crystal; space group; system; method; remark; result
2L-FeI2; -; -; ML-r²SCAN+rVV10; this method failed a lab check; separation work 0.22 J/m²
B2 RhZr(1 0 0) slab; -; -; ML-DFT (r2SCAN); -; WF 4.2 eV
Br8Mn3Pb; R-3m; -; ML-hybrid DFT (HSE06); -; estimated band gap 3.9 eV
CuNb3O8; P2_1/c; vanadium substituting for niobium; ML-hybrid DFT (HSE06); further charges may be stable; E(+/0) - E_VBM 0.1 eV